Please note that all values here are machine-learned estimates of the indicated method's results, not actual calculations or measurements. Some random noise has been added.

In the estimated r2SCAN description of a single C interstitial at the interface of amorphous Y0.6B0.4O1.5 on Si(001) (remark: an idealized interface; a learned potential made the glass), the segregation energy (energy change on moving the dopant from inside the semiconductor to its most stable interface site) is -0.1 eV.
For Au on the W sublattice and Ca at a site normally held by W in adjacent positions in the WS2 (P63/mmc) lattice (remark: all defects neutral), the binding energy at the estimated HSE06 level of theory is about 0.9 eV.
Estimated pairing energy (isolated neutral defects minus neutral pair, positive if bound) for the O monovacancy as a nearest neighbour of substitutional Au on the Ti site in tetragonal SrTiO3 (estimated HSE06): 4.52 eV.
The impurity-modified work of separation obtained with estimated r2SCAN for a layer of Cr(110) on a substrate of TiO2(100) (rutile structure) with Si at 11.1 atoms per nm² sandwiched between them (remark: not checked against measurements) is 1.41 J/m2.
System: a pair of adjacent defects in Si (Fd-3m) comprising Au at an interstitial site and O at a site normally held by Si; functional: estimated HSE06; neutral-pair binding energy (positive when the pair is more stable than its separate neutral parts): about 2.66 eV.
Our estimated HSE06 estimate of the full dissociation energy (cost of separating the cluster into a vacancy and individual dopants, all neutral) for a vacancy decorated with three Al on adjacent substitutional sites in germanium is 1.54 eV.
For the ErBi/Si(111) interface with substitutional Be (remark: an idealized interface), the energy of segregation (dopant at the optimal interface site minus dopant in the semiconductor) at the estimated r2SCAN level of theory is -1.86 eV.
For a system consisting of the Sn2B2V complex in silicon, the estimated HSE06 total binding energy (fully separated minus clustered, neutral charge states throughout) is 3.3 eV.
Question: For Li substituting for Ge and Sc substituting for Ge on neighbouring sites in SiGe, what is the neutral-pair binding energy in estimated HSE06? Answer: 3.2 eV.
Method: estimated r2SCAN; property: energy of segregation (dopant at the optimal interface site minus dopant in the semiconductor); structure: Cr at an interstitial site at the interface between Sc5Si3 (Mn5Si3 type) and SiGe(001) (remark: an idealized interface); value: -1.6 eV.
For a system consisting of one Te atom in place of a host O atom and interstitial Li side by side in bixbyite In2O3, the estimated HSE06 binding energy (separated minus paired, all defects neutral) is -0.3 eV.
According to estimated HSE06, the pair binding energy (neutral charge states, negative if unbound) for a defect pair in zinc-blende GaSb with a single As atom replacing Sb next to the Mn-on-Ga substitution equals 0.5 eV.
Here the capture energy (drop in energy on adding one neutral interstitial to the neutral cluster) for interstitial N held at the In4V complex in Ge (Fd-3m) is given by estimated HSE06 as 3.3 eV.
Based on estimated HSE06, the defect binding energy (pair and separate parts all uncharged, positive means bound) for a single Re atom replacing Mo immediately neighbouring an added Cr atom on top of the layer in monolayer MoSe2 is estimated at about 1.7 eV.
